Au (Fm-3m), dilute Y solute; ML-r2SCAN; heat of solution from its element -2.7 eV
monoclinic CoPt2O (C2/m, #12); ML-r2SCAN+rVV10; shear modulus 59 GPa